Calculated results with some random noise added

[approximate HSE06] CuAu-type GaInAs2, vacancy on the Ga sublattice, alloy with ordered site occupancy (remark: v_Ga can rearrange into a lower defect): charge-state transition level (2-/-) referenced to the VBM = 0.13 eV
[approximate HSE06] alpha-alumina [#167], Si–vacancy defect pair (Si_Al–V_Al) (remark: Si_Al–v_Al(+3) can rearrange into a lower defect; the host may rearrange around Si_Al–v_Al(+3); Si_Al–v_Al(+2) can rearrange into a lower defect; the host may rearrange around Si_Al–v_Al(+2); Si_Al–v_Al can rearrange into a lower defect): charge-state transition level (2+/3+) referenced to the VBM = -0.03 eV
[approximate HSE06] baddeleyite-type hafnium oxide, Al–Ta defect pair (Al_Hf–Ta_Hf): donor ionization energy (0/+) = 5.34 eV
[approximate HSE06] HZO [#7], Ga–N defect pair (Ga_Hf–N_O), alloy with ordered site occupancy (remark: Ga_Hf–N_O(-4) can rearrange into a lower defect; some electrons of Ga_Hf–N_O(-4) may be the host's own; the host may rearrange around Ga_Hf–N_O(-4)): charge-state transition level (4-/2-) referenced to the VBM = 5.66 eV
[approximate HSE06] zinc-blende cadmium telluride [#216], Na–P defect pair (Na_Cd–P_Te) (remark: the host may rearrange around Na_Cd–P_Te(+2); the host may rearrange around Na_Cd–P_Te(0); a lower state of Na_Cd–P_Te(0) may be missing): charge-state transition level (0/2+) referenced to the VBM = 0.22 eV
[approximate HSE06] IGZO [#10], Al–vacancy defect pair (Al_Zn–V_Ga), alloy with ordered site occupancy (remark: Al_Zn–v_Ga can rearrange into a lower defect; the host may rearrange around v_Ga(0); v_Ga can rearrange into a lower defect): pair binding energy (isolated defects minus complex) for neutral defects = 2.04 eV
[approximate HSE06] SiC [P63mc], N migration by the interstitial mechanism, 4H, charge -1: migration energy in the (0 0 1) plane = 2.79 eV
[approximate HSE06] zircon (ZrSiO4), F–vacancy defect pair (F_O–V_Zr): charge-state transition level (3-/-) referenced to the VBM = 1.66 eV